About these data: all values are estimated by a machine-learned model of the named method and are neither calculated nor measured. Some random noise has been added.

The ML-predicted r2SCAN data give the segregation energy (minimum dopant energy over interface sites minus its energy within the semiconductor) for an interstitial Ru atom at the boundary between Si(001) and a film of Na (remark: an idealized interface) as -1.2 eV.
[ML-predicted r2SCAN] The interface segregation energy (lowest-energy interface site minus semiconductor bulk site) for an interstitial Mo atom in the interfacial region of amorphous Al2Hf2O7/Si(001) (remark: an idealized interface; a learned potential made the glass) is -0.28 eV.
What does ML-predicted r2SCAN give for the solute segregation energy (energy with the dopant at its preferred interface site less that with it in the semiconductor) of the Nb interstitial at the buried interface of Ni3Sn4-covered Si(001) (remark: an idealized interface)? -2.0 eV.
If ML-predicted r2SCAN is used for substitutional P at the Si(111) face beneath a layer of W (bcc) (remark: an idealized interface), the resulting segregation energy (negative when the best interface site is more stable than a site inside the semiconductor) is about -0.9 eV.
Turning to an interstitial Nb atom at the interface that Si(111) forms with Yb (fcc) (remark: an idealized interface), the ML-predicted r2SCAN segregation energy (final minus initial energy as the dopant leaves the semiconductor interior for the best interface site) amounts to -1.25 eV.
Method: ML-predicted r2SCAN; property: dopant segregation energy; structure: a single Ag interstitial placed at the TiAl-on-Si(111) interface (remark: an idealized interface); value: -1.58 eV.
ML-predicted r2SCAN puts the interface segregation energy for the Zr5Ge3 (Mn5Si3 type)/Si(001) interface with an extra Zr atom between lattice sites (remark: an idealized interface) at about -3.50 eV.
Applied to the Ni interstitial at an interface site in the LaIr5/Si(111) stack (remark: an idealized interface), ML-predicted r2SCAN gives the interfacial segregation energy as -1.03 eV.
For the HfRh/Si(001) interface with a single Ni interstitial (remark: an idealized interface), the ML-predicted r2SCAN segregation energy (minimum dopant energy over interface sites minus its energy within the semiconductor) is -1.32 eV.
Using ML-predicted r2SCAN, we find that the segregation energy (negative when the best interface site is more stable than a site inside the semiconductor) for an interface between Co (hcp) and Ge(110) containing an extra Sc atom between lattice sites (remark: an idealized interface) is about -3.6 eV.
The interface segregation energy for amorphous Ti0.6Zn0.4O1.6 on SiGe(001) with an interstitial Cr atom at the interface (remark: an idealized interface; a learned potential made the glass), according to ML-predicted r2SCAN, is about -1.3 eV.
